Estimates for ideal, clean interfaces

ScGe(010) [Cmcm] with a PtSn(10-10) [P6_3/mmc] overlayer | estimated r2SCAN+rVV10 | work of separation 1.9 J/m²